## AgAs3S8(001) slab [P4]
ML-r2SCAN results
ionization potential (IP): 5.83 eV

## MgZn2As2(101) slab [I41/acd]
ML-r2SCAN+rVV10 results
ionization potential (IP): 4.39 eV

## β-Cu(H2PO2)2(100) slab
ML-r2SCAN+rVV10 results
ionization potential (IP): 6.20 eV

## Nd3BrO7(011) slab [C2221]
ML-r2SCAN results
remark: 4f levels left out
ionization potential (IP): 5.78 eV